| crystal | symmetry | method | surface energy [J/m2] |
|---|---|---|---|
| monoclinic Al31PoSe32Te16(001) surface | Cm, No. 8 | ML-r2SCAN+rVV10 | 0.46 |